Q: What does ML-r²SCAN give for the (210) surface of CuNbGe [Pnma]?
A: The adsorption energy of H by r2SCAN is -0.64 eV.